Surrogate-model predictions

- tantalum diboride (10-12) on top of beryllium sulfide (100): estimated r²SCAN+rVV10 (remark: this method failed a lab check: work of separation) separation work 1.9 J m-2